Estimates for ideal, clean interfaces

[ML-predicted r²SCAN+rVV10] Fm-3m Li2O(111) on P21/c SrBiO3(011): interfacial work of separation = 0.7 J/m^2
[ML-predicted r²SCAN+rVV10] I4/mcm Co2B(101)/Fm-3m HgF2(110) junction (remark: this method failed a lab check: work of separation): interfacial work of separation = 2.4 J/m^2
[ML-predicted r²SCAN+rVV10] Fd-3m LaRu2(110)/P-3m1 Co2AlSi2(11-20) junction: interfacial work of separation = 3.6 J/m^2
[ML-predicted r²SCAN+rVV10] R-3m RbLaO2(10-14)/F-43m BeSe(110) junction: interfacial work of separation = 0.5 J/m^2
[ML-predicted r²SCAN+rVV10] P4/mmm NbIr(101)/R-3c AlF3(11-20) junction (remark: this method failed a lab check: work of separation): interfacial work of separation = 0.9 J/m^2
[ML-predicted r²SCAN+rVV10] P63/mmc Ta3AlC2(0001)/P21/m Pt6Si5(001) junction: interfacial work of separation = 4.5 J/m^2
[ML-predicted r²SCAN+rVV10] Fd-3m NdMg2(110)/P63/mcm Ti5Si3(10-10) junction: interfacial work of separation = 2.7 J/m^2
[ML-predicted r²SCAN+rVV10] P63/mmc Sc2O2S(0001)/Pmc21 ScAlN2(100) [wurtzite (11-20)] junction: interfacial work of separation = 1.9 J/m^2
[ML-predicted r²SCAN+rVV10] Cmcm BaPd(010)/I4/mmm Ba2HfS4(001) junction (remark: this method failed a lab check: work of separation): interfacial work of separation = 0.6 J/m^2
[ML-predicted r²SCAN+rVV10] P63/mmc Tc(10-11)/Pna21 ZnSiN2(010) junction (remark: this method failed a lab check: work of separation): interfacial work of separation = 3 J/m^2
[ML-predicted r²SCAN+rVV10] Fm-3m YSb(100)/I4/mmm Ba2ZrS4(001) junction (remark: this method failed a lab check: work of separation): interfacial work of separation = 0.6 J/m^2
[ML-predicted r²SCAN+rVV10] P42/nmc HfO2(001)/Pm-3m KZnF3(100) junction: interfacial work of separation = 1.3 J/m^2
[ML-predicted r²SCAN+rVV10] I41/amd Sn(110)/Pm-3m Ni3Ge(111) junction: interfacial work of separation = 2.5 J/m^2
[ML-predicted r²SCAN+rVV10] Im-3m W(110) on P4/nbm BaAl2Te4(100) (remark: this method failed a lab check: work of separation): interfacial work of separation = 1.8 J/m^2
[ML-predicted r²SCAN+rVV10] Pm-3m VIr3(110) on P4/mmm CoPt(100): interfacial work of separation = 6.5 J/m^2
[ML-predicted r²SCAN+rVV10] Fm-3m Co(100) on C2/c MgGeO3(110) (remark: this method failed a lab check: work of separation): interfacial work of separation = 0.8 J/m^2
[ML-predicted r²SCAN+rVV10] Fd-3m LaRh2(111)/R-3c Ni3C(10-14) junction: interfacial work of separation = 3.3 J/m^2
[ML-predicted r²SCAN+rVV10] P6322 Ni3N(0001)/Fd-3m HfMo2(100) junction: interfacial work of separation = 5.2 J/m^2
[ML-predicted r²SCAN+rVV10] I4/mmm TiH2(101) on I4/mcm CoSn2(100): interfacial work of separation = 1.4 J/m^2
[ML-predicted r²SCAN+rVV10] Fd-3m NdPt2(111) on R-3c Al2O3(0001) (remark: this method failed a lab check: work of separation): interfacial work of separation = 2.4 J/m^2
[ML-predicted r²SCAN+rVV10] I4/mcm CoSn2(110)/Pm-3m PrHg(100) junction: interfacial work of separation = 2.8 J/m^2
[ML-predicted r²SCAN+rVV10] Pm-3m NdHg(111)/P-3m1 Cs2PtC2(11-20) junction (remark: this method failed a lab check: work of separation): interfacial work of separation = 1.1 J/m^2
[ML-predicted r²SCAN+rVV10] Fd-3m LaPt2(111)/Pnma GdGaO3(110) junction (remark: this method failed a lab check: work of separation): interfacial work of separation = 2.5 J/m^2
[ML-predicted r²SCAN+rVV10] I4/mmm Ba2ZrO4(001)/Ibam SiSe2(110) junction: interfacial work of separation = 0.2 J/m^2